A fitted model's guesses for possibly hypothetical materials.

When Ba3CuPt2La3 (space group P-62m, No. 189) is calculated with ML-DFT-r2SCAN, the longitudinal speed of sound is 2.61 km s⁻¹.

We ran ML-DFT-r2SCAN on TaY3N4 (space group C2/c, No. 15) and found that its longitudinal speed of sound is 7.04 km s⁻¹.

When C5HF4N (space group Pnma) is calculated with ML-r2SCAN+rVV10, the longitudinal speed of sound is 3.43 km s⁻¹.

We ran ML-r2SCAN+rVV10 on Hg3SbTe3 (space group Cmcm, No. 63) and found that its longitudinal speed of sound is 2.58 km s⁻¹.

When Ga4PtCa (space group Cmcm, No. 63) is calculated with ML-DFT-r2SCAN, the longitudinal speed of sound is 4.19 km s⁻¹.

When ScMg2In3 (space group P-1) is calculated with ML-DFT-r2SCAN, the longitudinal speed of sound is 4.02 km s⁻¹.

When GaFe2N (space group R-3m, No. 166) is calculated with ML-DFT-r2SCAN, the longitudinal speed of sound is 5.85 km s⁻¹.

When InAu3Mg2Ca3 (space group Amm2, No. 38) is calculated with ML-DFT-r2SCAN, the longitudinal speed of sound is 3.47 km s⁻¹.

When Al4Cu2La (space group Pnma, No. 62) is calculated with ML-DFT-r2SCAN, the longitudinal speed of sound is 5.94 km s⁻¹.

We ran ML-DFT-r2SCAN on GaAuBaGe2 (space group I4mm, No. 107) and found that its longitudinal speed of sound is 3.71 km s⁻¹.

We ran ML-DFT-r2SCAN on GaCu2Y2 (space group Ama2, No. 40) and found that its longitudinal speed of sound is 4.32 km s⁻¹.

We ran ML-DFT-r2SCAN on Bi2AlTi8 (space group C2/m, No. 12) and found that its longitudinal speed of sound is 4.99 km s⁻¹.

We ran ML-DFT-r2SCAN on Hg2ZrScB3 (space group P-3m1, No. 164) and found that its longitudinal speed of sound is 4.78 km s⁻¹.

When NiCo8Zn6Hf9 (space group R-3m, No. 166) is calculated with ML-DFT-r2SCAN, the longitudinal speed of sound is 4.46 km s⁻¹.

We ran ML-DFT-r2SCAN on CuMg7O8 (space group P4mm) and found that its longitudinal speed of sound is 9.00 km s⁻¹.

When Ga6Si2SbSe3 (space group C2/m) is calculated with ML-DFT-r2SCAN, the longitudinal speed of sound is 4.13 km s⁻¹.

When Hf7C8 (space group Fmmm, No. 69) is calculated with ML-DFT-r2SCAN, the longitudinal speed of sound is 6.26 km s⁻¹.

We ran ML-DFT-r2SCAN on KB21H18 (space group C2) and found that its longitudinal speed of sound is 3.69 km s⁻¹.

When Ti2FeNiO6 (space group P1, No. 1) is calculated with ML-r2SCAN+U, the longitudinal speed of sound is 7.74 km s⁻¹.

When O2HgAsTe3S (space group Cm, No. 8) is calculated with ML-r2SCAN+rVV10, the longitudinal speed of sound is 2.43 km s⁻¹.

When Ti6ZnSb3Mo2P5 (space group I4/m, No. 87) is calculated with ML-DFT-r2SCAN, the longitudinal speed of sound is 5.80 km s⁻¹.

We ran ML-DFT-r2SCAN on HfTi3O8 (space group P21) and found that its longitudinal speed of sound is 7.26 km s⁻¹.

When GaCuTi2 (space group Cmmm, No. 65) is calculated with ML-DFT-r2SCAN, the longitudinal speed of sound is 5.84 km s⁻¹.

We ran ML-DFT-r2SCAN on VZn6P2Pt19 (space group Cmmm, No. 65) and found that its longitudinal speed of sound is 4.35 km s⁻¹.

We ran ML-r2SCAN+rVV10 on ordered Zr2Te2.5Se0.5 (space group C2/m, No. 12) and found that its longitudinal speed of sound is 3.88 km s⁻¹.

We ran ML-DFT-r2SCAN on SnPd2Ca (space group R-3m, No. 166) and found that its longitudinal speed of sound is 3.86 km s⁻¹.

When Zn2Ga2SrBa (space group P-3m1, No. 164) is calculated with ML-DFT-r2SCAN, the longitudinal speed of sound is 3.75 km s⁻¹.

We ran ML-DFT-r2SCAN on TiVSc (space group Imma) and found that its longitudinal speed of sound is 5.43 km s⁻¹.

When Pd2Re (space group P-3m1, No. 164) is calculated with ML-DFT-r2SCAN, the longitudinal speed of sound is 4.88 km s⁻¹.

We ran ML-DFT-r2SCAN on Ni3Fe3Mg2Pu (space group P4/mbm, No. 127) and found that its longitudinal speed of sound is 4.66 km s⁻¹.

When In2Mg2Ca2Sr (space group R-3m, No. 166) is calculated with ML-DFT-r2SCAN, the longitudinal speed of sound is 4.25 km s⁻¹.

We ran ML-DFT-r2SCAN on InCu2Y2 (space group P4/mbm, No. 127) and found that its longitudinal speed of sound is 4.30 km s⁻¹.